| compound | symmetry | theory | remark | result |
|---|---|---|---|---|
| monoclinic intermetallic Sc$_{2}$Pd$_{3}$Au$_{2}$ | C2/m, monoclinic | ML-r2SCAN | - | ε″ (interband, 3 eV) 16 |
| tetragonal intermetallic Zr$_{2}$TiZn$_{5}$ | I4/mmm, tetragonal | ML-r2SCAN | - | hyperbolic window width 0.00 eV |
| rhombohedral strontium platinum chromium oxide SrPt$_{3}$Cr$_{4}$O$_{12}$ | R$\bar{3}$m, rhombohedral | ML-r2SCAN | - | cohesion energy calculated with SO coupling 5.1 eV/atom |
| rhombohedral yttrium lead chloride YPbCl$_{3}$ | R$\bar{3}$, rhombohedral | ML-r²SCAN+rVV10 | - | hole effective mass along the c axis 3 m0 |
| interface between ErPt$_{3}$ and Ga$_{2}$AsP(001) | - | ML-r²SCAN with HSE06 band edges | this method failed a lab check; 4f levels left out | p-type Schottky barrier height 0.8 eV |
| trigonal lead yttrium sulfide PbY$_{2}$S$_{5}$ | P31m, trigonal | ML-r²SCAN shifted to the HSE06 gap | - | long-wavelength Δn 0.10 |
| amorphous ZnO-GeO$_{2}$ (45 mol% GeO$_{2}$, balance ZnO) | - | ML-r²SCAN+rVV10 | a learned potential made the glass | average cation coordination 4.3 |
| tetragonal intermetallic Sr$_{3}$CuZn$_{2}$ | P4/mmm, tetragonal | ML-r2SCAN | - | Debye temperature θ$_{D}$ 219 K |
| tetragonal intermetallic Ca$_{2}$Pt$_{4}$Zn$_{3}$Ga | P$\bar{4}$m2, tetragonal | ML-r2SCAN | - | ε″ (interband, 1.25 eV) 33 |
| BaLi2Sn3Te4Se | C2 | ML-r²SCAN shifted to the HSE06 gap | - | absorption coefficient at 589 nm from direct transitions 25 per μm |
| tetragonal intermetallic Zn$_{4}$Sn$_{5}$ | P$\bar{4}$c2, tetragonal | ML-r2SCAN | - | ε″ (interband, 0.75 eV) 99 |
| ScGa2Cu2Ge2Bi | Cmcm | ML-r2SCAN | - | maximum plasma frequency 6.0 eV |
| orthorhombic Sr$_{3}$V$_{2}$H$_{2}$O$_{5}$ | Immm, orthorhombic | ML-r2SCAN | - | estimated V(∂E$_{g}$^dir/∂V) 1.4 eV |
| monoclinic TiSbS$_{4}$ | C2/m, monoclinic | ML-r²SCAN+rVV10 | - | ε″ (interband, 1 eV) 3.1 |
| monoclinic Zn$_{2}$H$_{6}$C$_{4}$S$_{3}$O$_{3}$ | P2$_{1}$/c, monoclinic | ML-r²SCAN+U+rVV10 shifted to the HSE06 gap | - | photon energy hν at the 10 per micron onset of direct absorption 5.4 eV |
| Pr10C3N3 | C222 | ML-r²SCAN+rVV10 | - | ρλ along the most favorable axis 29 ×10⁻¹⁶ Ω m² |